compound; space group; method; elastic stiffness C11 [GPa]
strontium nickel silicide (SrNiSi); Pnma; ML-r2SCAN; 95
rubidium magnesium oxide (Rb₆MgO₄); P6₃mc; ML-r2SCAN; 60
tantalum germanide (Ta₅Ge); Cmme; ML-r2SCAN; 279
samarium copper silicide (SmCu₄Si); Cmmm; ML-r2SCAN; 203
Ba₄SrPd₂ intermetallic; P3̄m1; ML-r2SCAN; 25
LaPtGa5; P4/mmm; ML-r2SCAN; 161
calcium titanium tungsten oxide (CaTiWO₆); P3̄1c; ML-r2SCAN; 270
Ba₂Cu₂SbSi; P6̄m2; ML-r2SCAN+rVV10; 101
gadolinium chromium carbide (GdCrC₄); Pbam; ML-r2SCAN; 404
potassium gadolinium copper sulfide (KGd₂CuS₄); C2; ML-r2SCAN; 103
radium hafnium rhodium oxide (Ra₃HfRhO₇); I4mm; ML-r2SCAN+U; 224
AuIr₂Mn₂P₄Ti₂; P2₁/m; ML-r2SCAN; 229